Throughout this document, values are a machine-learned model's estimates of what the named functional would produce, not calculations or measurements. Some random noise has been added.

With ML-estimated r2SCAN, the work of separation for the Sn(100)/TiSi2(010) (C49 structure) boundary decorated with an amount of Cr equivalent to 3/4 ML (remark: not checked against measurements) is about 2.4 J/m2.
In the case of Rh(001) bonded to polar orthorhombic hafnia-type ZrO2(100) with 3.9e14 atoms/cm² of O in between (remark: not checked against measurements), the work of separation after relaxation from ML-estimated r2SCAN is 1.3 J/m2.
Property: relaxed film-substrate work of separation; system: Ir(111) deposited over 13.0 atoms of Zr per square nanometre on PtCoO2(01-12) (delafossite structure) (remark: not checked against measurements); ML-estimated r2SCAN value: 3.32 J/m².
If you need the work of separation after relaxation for Re(0001) deposited over 7.1 atoms of B per square nanometre on Mo2C(111) (ζ-Fe2N structure) (remark: not checked against measurements), ML-estimated r2SCAN gives 4.5 J/m2.
